Crystal, Symmetry, Functional, Hydrostatic bulk modulus [GPa]
Ir6Sn5Bi, P-6, ML-DFT (r2SCAN), 170
CdSe, P6422, ML-r2SCAN+rVV10, 57
TlBiF6, R-3, ML-DFT (r2SCAN), 9
Zr3Ti6V3Sn4C13, P-3m1, ML-DFT (r2SCAN), 154
BaAg4Se3, P4/mmm, ML-r2SCAN+rVV10, 50
La4Bi2AsP, P2/m, ML-r2SCAN+rVV10, 62
KBaSrLa2TlS6, Cmcm, ML-DFT (r2SCAN), 44
Y2Zr4Te5O5, P-1, ML-r2SCAN+U, 55